Estimated by a model fitted to DFT

1. Pd₂Si(0001)/TaS₂(0001) interface: ML-estimated r2SCAN+rVV10 work of separation (WoS) 1.64 J m⁻²
2. P4/mmm MnIr(112) on F-43m BP(110): ML-estimated r2SCAN+rVV10 (remark: this method failed a lab check: work of separation) work of separation (WoS) 2.91 J m⁻²
3. hexagonal NbN(10-11)/LaPb₃(110) interface: ML-estimated r2SCAN+rVV10 work of separation (WoS) 2.17 J m⁻²
4. I41/amd Sn(100) on Pm-3m SrHg(111): ML-estimated r2SCAN+rVV10 work of separation (WoS) 1.38 J m⁻²
5. P63/mmc V2AlC(0001) on R-3c AlF3(0001): ML-estimated r2SCAN+rVV10 (remark: this method failed a lab check: work of separation) work of separation (WoS) 1.86 J m⁻²
6. LaRh(010)/Ca₃SnO(110) interface: ML-estimated r2SCAN+rVV10 (remark: this method failed a lab check: work of separation) work of separation (WoS) 0.9 J m⁻²
7. K(110) on a Ta-terminated TaB₂(0001) substrate: ML-estimated r2SCAN+rVV10 (remark: this method has passed no lab check, and failed one on pairs that react) interfacial cleavage energy 0.87 J m⁻²
8. Pm-3m TmAu(110) on Pm-3m ScPd3(110): ML-estimated r2SCAN+rVV10 work of separation (WoS) 3.36 J m⁻²
9. ThTe(110)/NaF(100) interface: ML-estimated r2SCAN+rVV10 (remark: this method failed a lab check: work of separation) work of separation (WoS) 0.52 J m⁻²
10. TiSi₂(001) [Cmcm]/Rh(110) interface: ML-estimated r2SCAN+rVV10 work of separation (WoS) 4.9 J m⁻²
11. Be₂C(111)/hexagonal MoTe₂(0001) interface: ML-estimated r2SCAN+rVV10 work of separation (WoS) 0.37 J m⁻²
12. TiB₂(0001)/CoSi(111) interface: ML-estimated r2SCAN+rVV10 work of separation (WoS) 5.37 J m⁻²
13. Cs₂S₃(010)/TiO₂(112) [I4₁/amd] interface: ML-estimated r2SCAN+rVV10 work of separation (WoS) 0.37 J m⁻²
14. Pbcn W2C(010) on Fm-3m HfB12(111): ML-estimated r2SCAN+rVV10 work of separation (WoS) 5.48 J m⁻²
15. Pnma Nb2C(100) on Cmcm BaCu4S3(010): ML-estimated r2SCAN+rVV10 (remark: this method failed a lab check: work of separation) work of separation (WoS) 2.06 J m⁻²
16. Pna21 ZnGeN2(010) on R-3c Fe2O3(01-12): ML-estimated r2SCAN+rVV10 work of separation (WoS) 2.73 J m⁻²